Surrogate-model predictions

## tetragonal ZnSnP2 (110) deposited on orthorhombic Sb2Se3 (101)
ML-estimated r2SCAN+rVV10 results
work of separation: 0.5 J/m²

## hexagonal SrAg5 (11-21) deposited on tetragonal TiSb2 (112)
ML-estimated r2SCAN+rVV10 results
work of separation: 1.8 J/m²

## P63/mmc MnAs(10-10) on Pnma PtGe(001)
ML-estimated r2SCAN+rVV10 results
work of separation: 2.1 J/m²

## tetragonal Hf2Si (001) deposited on cubic HfN (100)
ML-estimated r2SCAN+rVV10 results
work of separation: 3.4 J/m²

## fcc Pd (100) deposited on tetragonal AgLaOS (102)
ML-estimated r2SCAN+rVV10 results
remark: this method failed a lab check: work of separation
work of separation: 1.9 J/m²

## chalcopyrite CuInTe2 (103) deposited on trigonal ZrS2 (0001)
ML-estimated r2SCAN+rVV10 results
work of separation: 0.3 J/m²

## trigonal Ta2C (0001) deposited on α-GaGeTe (0001)
ML-estimated r2SCAN+rVV10 results
remark: this method failed a lab check: work of separation
work of separation: 1.3 J/m²

## hexagonal Sc5Si3 (0001) deposited on trigonal Er2O2Se (0001)
ML-estimated r2SCAN+rVV10 results
remark: this method failed a lab check: work of separation
work of separation: 1.9 J/m²

## cubic FeNi3 (100) deposited on hexagonal TaB2 (10-12)
ML-estimated r2SCAN+rVV10 results
work of separation: 4.1 J/m²

## Fm-3m TaN(100) on P63/mmc Zr(0001)
ML-estimated r2SCAN+rVV10 results
work of separation: 3.8 J/m²

## tetragonal Nb4N5 (100) deposited on CsCl-type TbZn (100)
ML-estimated r2SCAN+rVV10 results
work of separation: 3.4 J/m²

## cubic LaMg (110) deposited on cubic TiIr3 (110)
ML-estimated r2SCAN+rVV10 results
work of separation: 4.4 J/m²

## Cmc21 BaMgF4(010) on R3m BaTiO3(11-20)
ML-estimated r2SCAN+rVV10 results
work of separation: 1 J/m²

## hexagonal YCu5 (10-10) deposited on rhombohedral Sb2Te2Se (0001)
ML-estimated r2SCAN+rVV10 results
remark: this method failed a lab check: work of separation
work of separation: 1.7 J/m²

## L10 NbIr (101) deposited on orthorhombic BaAg2 (011)
ML-estimated r2SCAN+rVV10 results
work of separation: 2 J/m²

## cubic HfC (100) deposited on rhombohedral HgIn (01-12)
ML-estimated r2SCAN+rVV10 results
work of separation: 1.3 J/m²

## rhombohedral CdCl2 (0001) deposited on cubic AlAs (111)B
ML-estimated r2SCAN+rVV10 results
work of separation: 0.4 J/m²

## film of Ca (111) on ZrO2 (101) (tetragonal zirconia structure)
ML-estimated r2SCAN+rVV10 results
remark: this method failed a lab check: a work of adhesion's change between two substrates
work of separation: 1.1 J/m²

## fcc Al (100) deposited on cubic LaS (100)
ML-estimated r2SCAN+rVV10 results
work of separation: 1.3 J/m²

## P63/mmc Ti(10-10) on Immm Rb2PtS2(001)
ML-estimated r2SCAN+rVV10 results
remark: this method failed a lab check: work of separation
work of separation: 0.6 J/m²

## I-42d ZnSnAs2(110) on P42/mnm TiO2(101)
ML-estimated r2SCAN+rVV10 results
work of separation: 0.6 J/m²

## hexagonal Ru (10-10) deposited on TiSi2-type RuAl2 (111)
ML-estimated r2SCAN+rVV10 results
remark: this method failed a lab check: work of separation
work of separation: 4 J/m²

## orthorhombic PtGe2 (101) deposited on pyrite-type RuTe2 (110)
ML-estimated r2SCAN+rVV10 results
remark: this method failed a lab check: work of separation
work of separation: 1.4 J/m²

## cubic CoAl (110) deposited on tetragonal MnIr (112)
ML-estimated r2SCAN+rVV10 results
work of separation: 4 J/m²

## tetragonal Mo3B2 (100) deposited on fcc Cu (111)
ML-estimated r2SCAN+rVV10 results
work of separation: 4 J/m²

## marcasite-type CuSe2 (101) deposited on PbFCl-type BaHBr (001)
ML-estimated r2SCAN+rVV10 results
remark: this method failed a lab check: work of separation
work of separation: 0.5 J/m²

## I41/amd YSi2(001) on I4/mcm Ni2B(101)
ML-estimated r2SCAN+rVV10 results
work of separation: 4.2 J/m²

## L12 Ni3Si (111) deposited on trigonal Ti6O (0001)
ML-estimated r2SCAN+rVV10 results
work of separation: 5.3 J/m²

## P63/mmc InGaO3(11-20) on Pbcn Rh2S3(100)
ML-estimated r2SCAN+rVV10 results
work of separation: 1.3 J/m²

## Fm-3m MgO(100) on Pbca PdSe2(001)
ML-estimated r2SCAN+rVV10 results
work of separation: 0.6 J/m²

## hexagonal Nb3S4 (10-10) deposited on rhombohedral InSe (0001)
ML-estimated r2SCAN+rVV10 results
remark: this method failed a lab check: work of separation
work of separation: 0.7 J/m²

## cubic YH2 (110) deposited on cubic SnF3 (100)
ML-estimated r2SCAN+rVV10 results
remark: this method failed a lab check: work of separation
work of separation: 2.6 J/m²